Output of a DFT surrogate for materials that may not exist:

compound, space group, system, method, remark, result
CdSiAsP, Cc, "P on As's site, in the growth that favours it most", ML-r2SCAN with HSE06 band edges, further charges may be stable, "defect formation energy ΔHD,q (q = +1, EF = EV) 0.33 eV"
TaMg₅C₃, C2/m, -, ML-DFT (r2SCAN), -, width of the energy range where the principal components of Re ε differ in sign 0.088 eV
BaV₂F₇, P2₁/c, -, ML-DFT (r2SCAN), -, spin polarization ratio at the Fermi level 100 %
HgH₄As₂O₈(010), P1̄, from the bulk band edges, ML-hybrid DFT (HSE06), -, conduction band minimum below the vacuum level 4.32 eV
Y₁₅Mn₂B₂₆Pd₁₂C₉, I4/mmm, "neutral V_{B}, in the boron-rich limit", ML-DFT (r2SCAN), -, unrelaxed formation energy E_f 2.18 eV
Rb₂PbO₂, P3̄m1, -, ML-r2SCAN+rVV10, -, energy offset between the first and second valence bands 0.498 eV
VCrIrZr, P3m1, -, ML-DFT (r2SCAN), -, imaginary part of the interband dielectric function at 1.25 eV 39.0
Ba2ZnIrO6, Fm-3m, at 300 K, ML-DFT (r2SCAN), -, Λ_median of heat-carrying phonons 15.2 nm
CaMg3Rh4, R-3m, -, ML-DFT (r2SCAN), -, localised surface plasmon Q factor (−ε1/ε2) for 633 nm light 0.49
Sc₂Mg₃Ti, P4/mmm, -, ML-DFT (r2SCAN), -, cohesive energy (E_coh) 2.98 eV/atom
Tl₂PbNpS₄, P2/m, -, ML-r2SCAN+rVV10, -, density 7.55 g/cm³
LaTi₁₀N₅O₄, P4mm, -, ML-DFT (r2SCAN), -, T_Debye 638 K
Lu₅Ti₄Se₈S₈, Imm2, -, ML-r2SCAN+rVV10, -, 700–1350 nm absorption cross section per volume of a sphere in water in the small-particle limit 1.79 μm²/μm³
ScGaN2, P-4m2, -, ML-DFT (r2SCAN), -, largest piezoelectric energy harvesting (PEH) figure of merit 12.84 GPa
Rb₂BaCr₂O₈, R3̄m, -, ML-DFT (r2SCAN), -, longitudinal sound velocity 3.94 km/s
SrZnAs6Ru9, P21/m, -, ML-r2SCAN+rVV10, -, magnetic moment 0.000 Bohr magnetons per atom